Calculated results with some random noise added

approximate HSE06 hybrid DFT run on monoclinic HfO₂, Sr on the Hf site paired with an interstitial Li atom (remark: the host may rearrange around Sr_Hf–Li_i(+1)) finished: (-/+) transition level above the valence band = 1.22 eV
approximate HSE06 hybrid DFT run on alpha-quartz SiO2 (space group P3221), Ga on Si's site next to interstitial Li (remark: Ga_Si–Li_i can rearrange into a lower defect) finished: (0/+) donor level above the valence band = 0.43 eV
approximate HSE06 hybrid DFT run on 4H-SiC (space group P63mc), interstitial C next to interstitial C finished: (+/2+) double donor level above the valence band = -0.12 eV